Estimates from a network trained on simulations

formula & space group & method & remark & bandgap pressure coefficient α$_P$ [meV/GPa] \\
\hline
RbS$_6$Si$_2$ & Cmce & ML-DFT (r2SCAN) & - & -49 \\
AgKSTe$_2$Zr & P2$_1$/m & ML-DFT (r2SCAN) & - & -47 \\
BeCd$_2$O$_3$ & Pca2$_1$ & ML-DFT (r2SCAN) & - & 8 \\
BBa$_2$SbTe$_5$ & Cmc2$_1$ & ML-r2SCAN+rVV10 & - & -32 \\
B$_5$H$_2$LiO$_9$ & P2$_1$/c & ML-DFT (r2SCAN) & - & 111 \\
Cd$_5$OSe$_4$ & I$\bar{4}$m2 & ML-DFT (r2SCAN) & - & 28 \\
As$_2$SrZn$_2$ & P$\bar{3}$m1 & ML-r2SCAN+rVV10 & - & 30 \\
GeO$_9$SeSrV$_2$Zr & C2 & ML-DFT (r2SCAN) & - & 5 \\
Cs3VCl6 & C2/c & ML-r2SCAN+U+rVV10 & - & -36 \\
Cl$_6$K$_2$Sn & Fm$\bar{3}$m & ML-r2SCAN+rVV10 & - & -97 \\
Na$_2$Te & Pnma & ML-r2SCAN+rVV10 & - & 136 \\
ordered GeTe$_{0.75}$S$_{0.25}$ & R32 & ML-r2SCAN+rVV10 & - & -91 \\
BaGa$_2$O$_8$Ti$_2$ & C2/c & ML-DFT (r2SCAN) & - & 18 \\
Ni6Fe2O9 & P-31m & ML-r2SCAN+U & - & -9 \\
CuMgO2 & No. 12 & ML-DFT (r2SCAN) & - & -9 \\
GeMoO$_8$Sc$_2$ & I$\bar{4}$ & ML-DFT (r2SCAN) & - & 10 \\
LiAl2V2As2HO14 & P-1 & ML-DFT (r2SCAN) & - & 4 \\
Cr$_3$In$_3$Li$_3$Nd$_6$O$_{23}$ & I4mm & ML-DFT (r2SCAN) & 4f levels left out & -3 \\
Be$_3$S$_9$Te$_2$ & P6$_3$/mmc & ML-DFT (r2SCAN) & - & -33 \\
C$_9$H$_{10}$HoZr$_3$O$_9$ & P$\bar{1}$ & ML-r2SCAN+rVV10 & 4f levels left out & -61 \\
NaFeF4 & Cmcm & ML-r2SCAN+U & - & -17 \\
CdO$_3$S & Pnma & ML-DFT (r2SCAN) & - & 57 \\
ordered Ca$_{0.75}$Sr$_{0.25}$O & Cmmm & ML-DFT (r2SCAN) & - & -8 \\
H$_6$NO$_9$P$_3$Sn$_2$ & Cmmm & ML-r2SCAN+rVV10 & - & -153 \\
Ca$_2$Hf$_3$La$_4$O$_{17}$Sn$_3$ & Pm$\bar{3}$m & ML-DFT (r2SCAN) & - & -68 \\
B$_6$GaInO$_{18}$Sr$_6$ & R$\bar{3}$ & ML-DFT (r2SCAN) & - & 72 \\
H$_3$NaO$_6$Te$_2$ & P2$_1$/c & ML-DFT (r2SCAN) & - & -26 \\
SrZnLa2O5 & C2 & ML-DFT (r2SCAN) & - & -13 \\
InGaSb6Se6S6 & C2/m & ML-r2SCAN+rVV10 & - & -62 \\
F$_8$Ni$_2$Pd & C2/m & ML-DFT (r2SCAN) & - & -1 \\
Al$_2$CoCu$_2$GeS$_8$Zn & Pc & ML-DFT (r2SCAN) & - & -14 \\